Estimates for ideal, clean interfaces

With ML-r²SCAN+rVV10, we obtain for an orthorhombic SrZrO3(010)/tetragonal PbBrF(001) junction a work of separation of 0.5 J/m². With ML-r²SCAN+rVV10, we obtain for a Ni(001)/Si2N2O(110) stack (remark: this method failed its lab check) a work of separation of 2.3 J/m². Calculations on Fddd TiSi2(001) on Pm-3m PrCd(111) with ML-r²SCAN+rVV10 yield a work of separation of 2.2 J/m². With ML-r²SCAN+rVV10, we obtain for an orthorhombic PtGe2(110)/tetragonal ZrSiS(001) junction a work of separation of 0.5 J/m². With ML-r²SCAN+rVV10, we obtain for an orthorhombic ScAlN2(010) [wurtzite (10-10)]/monoclinic BiVO4(110) junction a work of separation of 1.9 J/m². Calculations on an orthorhombic Rh2O3(010)/tetragonal Bi2O2Te(112) junction with ML-r²SCAN+rVV10 yield a work of separation of 1.5 J/m². With ML-r²SCAN+rVV10, we obtain for F-43m ZnS(111)B on P-3m1 Tm2O2S(0001) a work of separation of 0.5 J/m². Calculations on a cubic TiW(111) [bcc (111)]/cubic AlP(111)B junction with ML-r²SCAN+rVV10 (remark: this method failed a lab check: work of separation) yield a work of separation of 3.6 J/m². Calculations on a tetragonal Sr2Nb5O9(001)/cubic Sr3SnO(100) junction with ML-r²SCAN+rVV10 yield a work of separation of 1.3 J/m². With ML-r²SCAN+rVV10, we obtain for a tetragonal Hf3Te2(001)/cubic Ca(100) junction a work of separation of 1 J/m². With ML-r²SCAN+rVV10, we obtain for a cubic FeRh(111)/hexagonal Tc(0001) junction a work of separation of 4.4 J/m². Calculations on I4/mmm KrF2(101) on Fd-3m La2Zr2O7(110) with ML-r²SCAN+rVV10 yield a work of separation of 0.7 J/m². Calculations on a cubic SrMg(111)/rhombohedral PtCoO2(0001) junction with ML-r²SCAN+rVV10 yield a work of separation of 4.6 J/m². With ML-r²SCAN+rVV10, we obtain for a cubic MgCu2(110)/hexagonal Zr(0001) junction a work of separation of 3.3 J/m². With ML-r²SCAN+rVV10, we obtain for a tetragonal In(001)/rhombohedral PtCoO2(0001) junction a work of separation of 4.2 J/m². With ML-r²SCAN+rVV10, we obtain for a Sc(0001)/Al-terminated LiAlO2(101) stack (remark: this method failed a lab check: a work of adhesion's change between two substrates) a work of separation of 2.6 J/m².